ML-r2SCAN with HSE06 band edges predicts that a substitutional vanadium impurity at the Zr site in triclinic O8 P2 Sr1 Zr1 [P-1] (at the defect's most favorable μ limit) (remark: further charges may be stable) has a formation energy for EF in the middle of the band gap of 0.65 eV.
ML-r²SCAN predicts that amorphous H27B18N51C4 at 2.007 g/cm³ (remark: a learned potential made the glass) has a DC dielectric constant of 5.14.
ML-r²SCAN predicts that Y3MoC3 [Cmcm] (remark: without LO-TO splitting) has an ω_max(Γ) of 719 1/cm.
ML-r²SCAN predicts that H in Ta at 750 K has an intergranular segregation free energy of -0.60 eV.
ML-PBEsol with spin–orbit coupling predicts that orthorhombic Al1 Mg1 Pd1 [Imma] has a ρ(300 K) of 10.6 μΩ-cm.
ML-r2SCAN+rVV10 predicts that amorphous Ge42Nb47S11 (remark: a learned potential made the glass) has a Young's modulus of 124 GPa.
ML-r²SCAN gives the interface between Ni3Si and CdZnTe2(110) a γ_int of 1.39 J/m2.
ML-r²SCAN predicts that orthorhombic Mg1 O3 Pt2 [Pnma] (at a temperature of 300 K) has an isotopically pure lattice thermal conductivity of 23.3 W m-1 K-1.